These calculated values have been blurred a little, so none is exact

## calcium difluoride in Fm-3m, interstitial Ge (Ge(i)) diffusion, fluorite-type, +2 charge state
approximate HSE06 results
remark: r2SCAN's barrier changed by -0.34 eV from the smaller supercell to the larger, so it may not be converged in the cell's size
barrier to long-range migration in three dimensions: 1.79 eV

## baddeleyite-type hafnium(IV) oxide, La incorporated on the Hf sublattice paired with an interstitial H atom (La(Hf)–H(i))
approximate HSE06 results
association energy ((La(Hf)-H(i))⁻² formed from La(Hf)⁻¹ + H(i)⁻¹, energy released on pairing): 0.15 eV